However they are worded, all statements below give machine-learned estimates of the named method's results, not calculations or measurements. Some random noise has been added.

Checked the ML-estimated r²SCAN relaxed separation work (lower of the values for leaving the impurity on the film or on the substrate) for Al3Sc(111) in contact with TiSi2(111) (C54 type) across an interface containing hydrogen at 0.30 monolayer coverage (remark: not checked against measurements) and got 1.2 J/m².
Evaluating the impurity-modified work of separation for Cr(110) on rock salt-structured ZrN(110) with fluorine at 11.3 atoms per nm² between them (remark: not checked against measurements) with ML-estimated r²SCAN gives about 0.4 J/m².
Evaluating the pairing energy for neutral pair from neutral constituents (> 0 is attractive) for the Sr-W pair (SrCu–WCu) in cuprite Cu<sub>2</sub>O with ML-estimated HSE06 gives about 0.8 eV.
Using ML-estimated HSE06, we find that the binding energy (positive if they attract) (between neutral defects) for Bi on La's site next to Ca on La's site in hexagonal La2O3 (P-3m1) is about 3.7 eV.
For an interface holding carbon at a dose of 1.0e15 cm^-2 between TiAl(101) and Hf-terminated orthorhombic perovskite-structured SrHfO3(010) (remark: not checked against measurements), the relaxed separation work at the ML-estimated r²SCAN level of theory is 0.9 J/m².
The table lists the ML-estimated r²SCAN interface segregation energy for the boron interstitial located at the Si(100)/Lu0.8Ti0.2O1.6 boundary (remark: an idealized interface; a learned potential made the glass) as about -2.80 eV.
The short answer is that the ML-estimated r2SCAN+rVV10 work of separation for RuAl(110) on B-terminated aluminium diboride-structured ZrB2(0001) with 7.3e14 titanium atoms per square centimetre between them (remark: this method has passed no lab check, and failed one on pairs that react) is 4.4 J/m².
Turning to substitutional P adjacent to the Na interstitial in diamond cubic Si (Fd3̄m, #227), the ML-estimated HSE06 binding energy E_b (energy cost of separating the pair) for neutral defects amounts to 0.3 eV.
Within the ML-estimated r²SCAN approximation, the segregation energy (minimum dopant energy over interface sites minus its energy within the semiconductor) for zinc substituting for Ge at the junction of Sb (arsenic type) and Ge(100) (remark: an idealized interface) takes the value -1.47 eV.
In the case of substitutional beryllium at the buried interface of Ba-covered Si(100) (remark: an idealized interface), the segregation energy (energy change on moving the dopant from inside the semiconductor to its most stable interface site) from ML-estimated r²SCAN is -1.4 eV.
